Estimates, from a fitted model

compound | ML-estimated Poisson coefficient
Ge9Sb7 | 0.23
La9Ta3Al4O27 | 0.28
TlGaSbCl7 | 0.29
F2 [P6_3/mmc] | 0.27
AlCu2O2 | 0.33